Within ML-r2SCAN, amorphous Co84B10C6 (remark: a learned potential made the glass; the modulus is about 15% above a fully relaxed glass's) is found to have an elastic modulus of 165 GPa.
Within ML-DD-RSH-CAM with spin-orbit coupling, Zr2ON2 in Cm is found to have an estimated energy gap of 3.31 eV.